Machine-learning estimates, not calculations

Compound, Symmetry, Case, Method, Migration barrier [eV]
ZnS, F-43m, "vacancy-mediated Ta_Zn (V_Zn partner) in charge state +1, zinc-blende", ML-predicted r2SCAN, 1.7